Estimates, from a fitted model

Columns: ML-estimated band gap [eV]; ML-estimated atomic volume [Å³]; ML-estimated modulus of compression [GPa]; ML-estimated enthalpy of formation [eV per atom]; ML-estimated zero-frequency dielectric constant
La4Fe(BiSe5)2 is 0.64 26 54 -1.5 29
LaMo3O12Sr3 is 2.25 14.8 80 -2.8 12
BeCa6Mg2Sb6 is 1.00 28 40.8 -0.9 17
BaCu4F10I6Rb6 is 2.03 25 23.2 -2.1 7.3
AgGa2SbTe2 is 0.74 29 46.6 -0.28 13
C4CuEuNiO5 is 2.43 14.8 58 -1.2 6.1
Hf0.64Cr0.36O3 is 2.12 15.7 45.8 -2.5 10
O8SnSrV2 is 2.78 14.7 59 -2.5 10